Machine-learning estimates, not calculations

Compound  Symmetry  Case  Theory  Remark  Result
HfO2  -  vacancy-assisted As on O sites (with V_O) with charge -1, monoclinic  ML-predicted r2SCAN  -  kinetic barrier to long-range diffusion 3.17 eV
β-Ga2O3  C2/m  Na_i interstitial beside substitutional hafnium on the gallium sublattice  estimated HSE06  -  equilibrium binding energy at mid-gap -0.34 eV
SiC  F-43m  Zn migration by the vacancy mechanism, 3C, on Si's site, paired with a vacancy of Si, charge +2  surrogate r2SCAN  -  migration barrier 4.97 eV
θ-Al2O3  -  Li_Al-S_O complex  ML-HSE06  shallow levels aren't counted  energy of the +4/+3 transition below the conduction band bottom 5.85 eV
Y3Al5O12  Ia-3d  migration of interstitial Te, garnet, charge +2  ML-r2SCAN  -  kinetic barrier to long-range diffusion 1.16 eV
BeO  P63mc  substitutional As on the O sublattice diffusing with a O vacancy in charge state -1, wurtzite  ML-predicted r2SCAN  -  kinetic barrier to long-range diffusion 4.96 eV
α-quartz SiO2  P3221  P on O's site next to interstitial Cr  ML-estimated HSE06  -  neutral-state association energy 2.96 eV
In2O3  Ia-3  migration of interstitial hydrogen, bixbyite, charge -1  ML-HSE06  -  activation energy for migration 1.31 eV